Predictions of a model fitted to DFT for real and hypothetical materials (not simulated directly)

Within ML-r2SCAN+rVV10, AuSb3S in P2_1/m is found to have a B0 of 36.1 GPa. Within ML-HSE06, Bi16Ni7TiO48 in C2/m is found to have a predicted bandgap of 0.07 eV. Within ML-r2SCAN with HSE06 band edges, substitutional N on the O site (N_{O}) in CaMgP2O7 in P-1 (at the chemical potential limit most favorable to the defect) (remark: further charges may be stable) is found to have a formation energy (EF = Eg/2) of 0.84 eV. Within an ML model of a dielectric-dependent hybrid+SOC, the β-(In0.25Ga0.75)2O3/β-Al0.5In0.5GaO3 interface on β-Ga2O3(010) (remark: this method failed a lab check) is found to have a barrier height for holes going from β-In0.5Ga1.5O3 to β-Al0.5In0.5GaO3 of -0.17 eV. amorphous S81Mg19 oxynitride with 5% N was studied in ML-r²SCAN (remark: a learned potential made the glass), where its E_form equals -2.15 eV per atom. Within ML-r2SCAN+rVV10 with HSE06 band edges, the HfSiS/single-layer platinum diselenide contact (remark: this method failed a lab check) is found to have a Schottky barrier height for electrons of 0.76 eV. A dilute S solute in bcc Ga in Im-3m was studied in ML-r²SCAN, where its heat of solution with respect to the pure elemental solute equals 0.54 eV. Within ML-r²SCAN, a crystalline Mo3NbC4 gate electrode on a-Al2O3 (remark: a learned potential made the glass) is found to have an unrelaxed work of adhesion of 0.90 J/m^2. A (2-1-12)-oriented surface of zinc indium tungsten nitride (ZnIn11W3N12) in P31m was studied in ML-r2SCAN+D4, where its work function φ equals 4.00 eV. gallium iridium gold selenide (Ga2Ir2Au2Se7) in P6_3 was studied in ML-HSE06+D3, where its predicted bandgap equals 1.34 eV. intermetallic SrMgAu in P4/nmm was studied in ML-r²SCAN, where its predicted bandgap equals 0.00 eV. Zr4Nb2Ni3B9 in I-4m2 was studied in ML-r²SCAN, where its formation energy equals -0.83 eV per atom. Within ML-r2SCAN+rVV10, AgMg(110) on top of gallium phosphate (01−12) (remark: this method failed a lab check) is found to have a separation work of 1.35 J/m^2. Within ML-r2SCAN with HSE06 band edges, RhBi on Si(111) (remark: this method failed a lab check) is found to have a Schottky barrier height for electrons of 0.59 eV. the aluminum arsenide/Al0.6875Ga0.3125As0.875P0.125 interface on InAs(001) was studied in ML-HSE06+SOC (remark: this method failed a lab check), where its barrier height for holes going from AlAs to Al0.6875Ga0.3125As0.875P0.125 equals -0.16 eV. cobalt indium fluoride (CoInF5) in C2/c was studied in ML-r2SCAN+U, where its shear modulus μ equals 34.4 GPa. Within ML-r2SCAN+rVV10, SrIn2Co2S2O12 in Fmm2 is found to have a CBM effective mass of 0.57 mₑ. Within ML-r²SCAN, amorphous 70.1SiO2–20.1Al2O3–9.7Ta2O5 (mol%) (remark: a learned potential made the glass) is found to have a predicted band gap including tail states of 3.86 eV. the Ta2Se/single-layer palladium diselenide contact was studied in ML-r2SCAN+rVV10 with HSE06 band edges (remark: this method failed a lab check), where its Schottky barrier height for electrons equals 0.60 eV. Within ML-r²SCAN, the (130) surface of AgCdGaS3 in C2221 is found to have an ionisation energy of 6.08 eV. The (10-10) surface of CrFeLa2O6 in P31m was studied in ML-r²SCAN, where its ionisation energy equals 4.10 eV. CaGe4SeO11(01-12) in R-3c was studied in ML-r²SCAN, where its γ_surf equals 0.83 J/m^2. Within an ML model of a learned potential, amorphous 56Sc2O3–44Ga2O3 (mol%) is found to have a mass per unit volume of 4.10 g/cc. amorphous As20Ge8In19Se53 was studied in ML-r2SCAN+rVV10 (remark: a learned potential made the glass), where its density (d) equals 5.02 g/cc. Within ML-r²SCAN, Be6ZnC2N2 in R-3m is found to have a directionally averaged lattice thermal conductivity κl at 300 K for a monoisotopic composition (Peierls–Boltzmann equation, r2SCAN) of 17.4 W/m-K. Within ML-r²SCAN, the interface between PtGa2 and InGaAs2(001) is found to have an interfacial energy of 0.85 J/m^2. Within ML-r2SCAN+rVV10, amorphous 35.9La2O3–43.8ZnO–20.3Nb2O5 (mol%) (remark: a learned potential made the glass) is found to have an E_form of -3.05 eV per atom. Within ML-r2SCAN and r2SCAN+rVV10, YBiSe3 in Pm is found to have a static dielectric constant ε0 of 24.2. Within ML-r²SCAN, AgGa7Si8O28 in P1 is found to have a B0 of 123 GPa. NbIr3(110) on indium arsenide (100) was studied in ML-r2SCAN+rVV10 with HSE06 band edges (remark: this method failed a lab check), where its Schottky barrier height for electrons equals -0.08 eV. the zirconium monosulfide (001)/rhombohedral molybdenum disulfide (0001) interface was studied in ML-r2SCAN+rVV10 (remark: this method failed a lab check), where its ideal work of separation (W_sep) equals 0.49 J/m^2. Within ML-HSE06, on the structure from r2SCAN+U, MnSi2B2O8 in P-1 is found to have a high-frequency relative permittivity of 2.87.